According to ML-DFT (r2SCAN), monoclinic Ba8Ag2Sn (space group C2/m) has a shear modulus G of 6.6 GPa. At the ML-hybrid DFT (HSE06) level, tetragonal NaLiNiTiO4 (space group I-4) shows a predicted E_gap of 4.35 eV. At the ML-DFT (r2SCAN) level, monoclinic Yb2IrTe2 (space group C2/m) shows a predicted E_gap of 0.00 eV. At the ML-DFT (r2SCAN) level, Ca2Rh3PdGe4 (space group P-4m2) shows a ΔEf of -0.74 eV/atom. According to ML-HSE06+SOC, the GaAs0.8125Sb0.1875/Hg0.25Zn0.375Mg0.375S interface, strained to Ge (001) (remark: this method failed a lab check) has a CBO (Hg0.25Zn0.375Mg0.375S − GaAs0.8125Sb0.1875) of -0.24 eV. At the ML-DFT (r2SCAN) level, the orthorhombic PrMo2SiPd (110) surface (space group Cmcm) shows an electron work function of 2.95 eV. According to ML-r2SCAN+rVV10, amorphous Si63Ta19Ca18 oxide (remark: a learned potential made the glass) has a ΔE_form of -3.05 eV/atom. At the ML-DFT (r2SCAN) level, the (100) surface of Ba4Si2TiO8Se2 (space group Pc) shows a surface energy σ of 0.54 J m⁻².